Q: What does ML-RPBE give for the (001) surface of LuZrP in I4/mmm?
A: The RPBE adsorption energy of H is -0.40 eV.

Q: What does ML-r2SCAN with hybrid band edges give for a film of a-Er0.5Pb0.5O1.27N0.32 on GaSb (remark: a learned potential made the glass; this method failed a lab check; 4f levels left out)?
A: The electron injection barrier is 0.96 eV.

Task: estimate the ML-r2SCAN+U result for ZrV2NiSn3O10 in P21/c.
Answer: estimated E_g 0.99 eV

Task: estimate the ML-RPBE result for the (102) surface of Ba4LaPrRe2O12 in P4/mmm.
Answer: RPBE adsorption energy of H -0.42 eV

Q: What does ML-r²SCAN give for Re6Zn23 in Fmm2?
A: The modulus of rigidity (G) is 62 GPa.

Task: estimate the ML-r2SCAN with hybrid band edges result for a film of a-B0.8Ge0.2O1.16N0.29 on GaN (remark: a learned potential made the glass; this method failed a lab check).
Answer: electron injection barrier 3.43 eV

Q: What does ML-r²SCAN give for the (332) surface of AgSn2 in I4/mcm?
A: The vacuum work function is 4.22 eV.

Task: estimate the ML-r2SCAN+rVV10 result for Mn3SnN2 in P63/mmc.
Answer: formation enthalpy -0.40 eV per atom

Task: estimate the ML-r2SCAN+rVV10 with HSE06 band edges result for CaAl4O7(110) with a FeCo(110) overlayer, coincidence cell 2 (remark: this method failed a lab check).
Answer: n-SBH 2.20 eV

Q: What does ML-r2SCAN+rVV10 give for Ga(010) on WB(112) (α-MoB structure) (remark: this method failed a lab check)?
A: The work of separation (WoS) is 2.49 J m⁻².

Q: What does ML-r²SCAN give for Mg2AlCoPd8Pb in Amm2?
A: The estimated E_g is 0.00 eV.

Q: What does ML-HSE06 + SOC give for Ge0.90625Si0.09375/Ni on Si(001) (remark: this method failed a lab check)?
A: The band offset VBM(Si0.09375Ge0.90625) − VBM(Ni) is 0.93 eV.

Task: estimate the ML-r2SCAN+rVV10 result for C10H12MnRu2O6 in C2/c.
Answer: bulk modulus K 25.2 GPa

Task: estimate the ML-r2SCAN+U result for the (11-20) surface of HoP3O9 in P-6c2 (remark: 4f levels left out).
Answer: IP 7.74 eV

Task: estimate the ML-r²SCAN result for Y5InSe4 in I4/m.
Answer: formation enthalpy -1.76 eV per atom

Task: estimate the ML-r²SCAN result for the (110) surface of GaTi8Nb8Sb7O48 in P1.
Answer: surface energy per unit area 0.88 J m⁻²

Task: estimate the ML-r²SCAN result for K3NbO(AsO4)2 in P21/c.
Answer: hole effective mass 25.0 m_e

Task: estimate the ML-r²SCAN result for Mg2CaF6 in P42/mnm.
Answer: electronic contribution to the dielectric constant from r2SCAN 1.98

Task: estimate the ML-HSE result for the (0001) surface of SrBi2Se6 in P-31m (from the bulk band edges).
Answer: IP 6.02 eV

Q: What does ML-r²SCAN give for Er5Si3 on GaN(000-1)?
A: The interface energy E_int is 0.06 J m⁻².

Task: estimate the ML-r²SCAN result for CsRbSn2P2 in P3m1.
Answer: bulk modulus K 30.4 GPa

Q: What does ML-r2SCAN+rVV10 with HSE06 band edges give for CoAl2O4(111) deposited on NiFe2O4(011) [spinel (111)], coincidence cell 3?
A: The band offset VBM(CoAl2O4) − VBM(NiFe2O4) is -0.08 eV.

Q: What does ML-r²SCAN give for Ba5Ge2N6 in C2/c (at 300 K)?
A: The lattice thermal conductivity without isotope scattering is 0.92 W/mK.

Task: estimate the ML-r²SCAN result for Nb4GeC2S in P-6m2.
Answer: plasma energy ħω_p 4.86 eV

Task: estimate the ML-r²SCAN result for SnPdAu in C2/m.
Answer: formation enthalpy -0.28 eV per atom

Q: What does ML-HSE06 + SOC give for InP0.8125As0.1875/Ga0.125In0.875As on InP(001) (remark: this method failed a lab check)?
A: The band offset VBM(InAs0.1875P0.8125) − VBM(In0.875Ga0.125As) is -0.43 eV.

Task: estimate the ML-r2SCAN+rVV10 result for C4H6AgN3O3Se in P-1.
Answer: average electron effective mass 4.4 m_e

Q: What does ML-r²SCAN give for an amorphous SiO2/HfO2 gate stack with 3.6×10¹⁴ cations/cm² in its 50% Ce–50% Sm oxide dipole layer (remark: a learned potential made the glass; this method failed a lab check; the HfO2 is largely crystalline)?
A: The Vth change is -0.480 V.

Task: estimate the ML-r²SCAN result for the (120) surface of ZnCrN2 in Pna21.
Answer: surface energy per unit area 1.43 J m⁻²

Q: What does ML-r²SCAN give for NaPtAsSeS in P21?
A: The hole effective mass is 1.24 m_e.

Q: What does ML-r²SCAN give for BaSrCa3O5 in I4/m (at 300 K)?
A: The lattice thermal conductivity without isotope scattering is 3.9 W/mK.

Q: What does ML-r2SCAN+rVV10 give for TeO2-La2O3-Nb2O5-Al2O3 glass (molar ratio 75:13.1:10:1.9) (remark: a learned potential made the glass)?
A: The formation energy is -2.02 eV per atom.